Machine-learning estimates, not calculations

At the ML-HSE06 level, Na(Si)–Si(C) in 4H-carborundum (P63mc) (remark: shallow levels aren't counted) shows a (1-/2-) double acceptor level above the valence band of 2.14 eV.

According to surrogate HSE06, Mn(i)–Na(i) in Si (elemental silicon) (remark: shallow levels aren't counted) has a (1+/0) donor level above the valence band of 1.06 eV.

According to estimated HSE06, Nb(Al)–Y(Al) in alpha-aluminum(III) oxide (R-3c) (remark: shallow levels aren't counted) has a (1-/2-) double acceptor level above the valence band of 7.52 eV.

At the ML-HSE06 level, Y(Hf)–K(i) in ferroelectric orthorhombic hafnium(IV) oxide (remark: shallow levels aren't counted) shows a (0/2-) transition level above the valence band of 5.75 eV.

According to ML-predicted HSE06, C(O)–O(i) in baddeleyite (zirconium(IV) oxide) (remark: shallow levels aren't counted) has a (2-/4-) transition level above the valence band of 3.9 eV.

At the surrogate HSE06 level, Be(i)–Mn(i) in molybdenite (moly disulfide) (P63/mmc) (remark: shallow levels aren't counted) shows a (1+/0) donor level above the valence band of 1.36 eV.

At the surrogate HSE06 level, Cd(Ga)–Mn(i) in GaN (gallium mononitride) (remark: shallow levels aren't counted) shows a (1+/0) donor level above the valence band of 2.18 eV.

According to ML-HSE06, Na(Ti)–Na(i) in anatase titanium(IV) oxide (remark: shallow levels aren't counted) has a (0/2-) transition level above the valence band of 1.38 eV.

According to ML-estimated HSE06, F(O)–N(i) in alpha-quartz silicon(IV) oxide (remark: shallow levels aren't counted) has a (0/2-) transition level above the valence band of 7.14 eV.

According to ML-predicted HSE06, In(Zr)–F(i) in monoclinic ordered Hf0.5Zr0.5O2 (Pc) (ordered alloy structure) (remark: shallow levels aren't counted) has a (0/2-) transition level above the valence band of 1.51 eV.

At the ML-predicted HSE06 level, Mg(Be)–Si(Be) in wurtzite beryllium monoxide (remark: shallow levels aren't counted) shows a (2-/4-) transition level above the valence band of 9.24 eV.

According to ML-HSE06, Nb on Si's site next to P on Si's site in β-Si3N4 (P63/m) (remark: shallow levels aren't counted) has a (2-/3-) triple acceptor level above the valence band of 5.2 eV.

According to surrogate HSE06, Ni on Ge's site next to a vacancy of Ge in zinc-blende SiGe (F-43m) (an ordered alloy) (remark: shallow levels aren't counted) has a (0/1-) acceptor level above the valence band of 0.36 eV.

At the ML-HSE06 level, Sc(Ga)–Va(Ga) in GaAs (gallium monoarsenide) (remark: shallow levels aren't counted) shows a (2-/3-) triple acceptor level above the valence band of 0.72 eV.

According to estimated HSE06, As(O)–Fe(i) in rhombohedral lanthanum aluminium oxide (remark: shallow levels aren't counted) has a (5+/4+) transition level above the valence band of 1.25 eV.

At the ML-HSE06 level, In(Ge)–Mo(Ge) in alpha-quartz germanium(IV) oxide (remark: shallow levels aren't counted) shows a (2+/1+) double donor level above the valence band of 0.08 eV.

At the ML-estimated HSE06 level, Si(Ga)–Sn(Zn) in monoclinic InGaZnO4 (indium gallium zinc oxide) (P2/m) (ordered alloy structure) (remark: shallow levels aren't counted) shows a (2+/1+) double donor level above the valence band of 2.84 eV.

At the ML-predicted HSE06 level, B(Mg)–K(i) in MgO (magnesium monoxide) (remark: shallow levels aren't counted) shows a (1+/0) donor level above the valence band of 5.5 eV.

According to ML-HSE06, Ca(Cd)–P(Te) in CdTe (cadmium(II) telluride) (remark: shallow levels aren't counted) has a (1+/1-) transition level above the valence band of 0.21 eV.

At the ML-HSE06 level, In(Ge)–Be(i) in Ge (germanium) (remark: shallow levels aren't counted) shows a (1+/1-) transition level above the valence band of 0.69 eV.

According to estimated HSE06, Fe on Zn's site next to interstitial F in zinc-blende ZnS (F-43m) (remark: shallow levels aren't counted) has a (1+/0) donor level above the valence band of 0.19 eV.

At the ML-HSE06 level, Cl(i)–Fe(i) in cubic boron nitride (remark: shallow levels aren't counted) shows a (1+/0) donor level above the valence band of 3.74 eV.

According to ML-HSE06, Al(In)–Y(In) in bixbyite diindium trioxide (remark: shallow levels aren't counted) has a (1+/0) donor level above the valence band of 0.51 eV.

According to estimated HSE06, Al(Sn)–Sr(Sn) in rutile tin(IV) oxide (P42/mnm) (remark: shallow levels aren't counted) has a (1+/0) donor level above the valence band of 0.44 eV.

According to ML-predicted HSE06, N on Se's site next to Zn on W's site in 2H-WSe2 (P63/mmc) (remark: shallow levels aren't counted) has a (0/1-) acceptor level above the valence band of 0.33 eV.

At the ML-HSE06 level, Cd on Si's site next to a vacancy of Zr in ZrSiO4 (I41/amd) (remark: shallow levels aren't counted) shows a (0/1-) acceptor level above the valence band of 1.77 eV.

According to estimated HSE06, Fe(Hf)–In(Si) in zircon-type hafnium(IV) silicate (remark: shallow levels aren't counted) has a (0/1-) acceptor level above the valence band of 1.16 eV.

At the ML-estimated HSE06 level, C(La)–Hf(La) in hexagonal lanthanum sesquioxide (remark: shallow levels aren't counted) shows a (2+/2-) transition level above the valence band of 3.95 eV.

According to surrogate HSE06, Cl(C)–Pt(C) in cubic diamond (carbon) (remark: shallow levels aren't counted) has a (1-/3-) transition level above the valence band of 5.12 eV.

According to ML-HSE06, Nb(B)–Va(As) in c-boron monoarsenide (remark: shallow levels aren't counted) has a (0/1-) acceptor level above the valence band of 1.43 eV.

At the ML-estimated HSE06 level, Fe(Ga)–La(Ga) in beta-gallium sesquioxide (C2/m) (remark: shallow levels aren't counted) shows a (0/1-) acceptor level above the valence band of 3.73 eV.

According to estimated HSE06, F(O)–Cr(i) in ZnO (zinc monoxide) (remark: shallow levels aren't counted) has a (2+/1+) double donor level above the valence band of 1.74 eV.